Calculated results with some random noise added

The first-neighbour pair formed by substitutional Si on the Al site and Ti at a site normally held by Al in α-Al2O3 was studied in approximate HSE06, where its fixed-charge binding energy for Si_Al(+1) + Ti_Al(0) → Si_Al–Ti_Al(+1) equals -0.13 eV.
Within approximate HSE06, La on Hf's site next to Mg on Hf's site in HfO2 in Pca21 (remark: the host may rearrange around La_Hf–Mg_Hf(+2); the host may rearrange around La_Hf(+2); the host may rearrange around Mg_Hf(+1)) is found to have a binding energy evaluated at the host's own trapped hole's level of 1 eV.
Zn at a Ga site beside Be on the Ga site in wurtzite GaN was studied in approximate HSE06, where its binding energy (positive if they attract) (Fermi level at mid-gap) equals -0.31 eV.
Within approximate HSE06, the first-neighbour pair formed by the V_O defect and an empty Zr lattice site in HfZrO4 in Pc (an ordered alloy) (remark: v_Zr can rearrange into a lower defect) is found to have a binding energy (attraction positive) for v_O(+1) + v_Zr(-4) → v_O–v_Zr(-3) of 1.63 eV.
A C_O substitution next to magnesium on the silicon site in alpha-quartz SiO2 in P3221 was studied in approximate HSE06 (remark: C_O–Mg_Si(+2) has rearranged away from the named sites; C_O–Mg_Si(+2) may not be converged; the host may rearrange around Mg_Si(0)), where its energy released by the reaction C_O(+2) + Mg_Si(0) → C_O–Mg_Si(+2) equals 9.2 eV.
One N atom in place of a host C atom with the Si monovacancy as its nearest neighbour in 4H-SiC was studied in approximate HSE06 (remark: N_C–v_Si can rearrange into a lower defect; v_Si can rearrange into a lower defect), where its binding energy (positive if they attract) (N_C(+1) + v_Si(-3) → N_C–v_Si(-2)) equals 3.18 eV.
The Sn_Zn-V_Zn complex in wurtzite ZnO in P63mc was studied in approximate HSE06, where its binding energy (attraction positive) for Sn_Zn(+2) + v_Zn(0) → Sn_Zn–v_Zn(+2) equals 1.13 eV.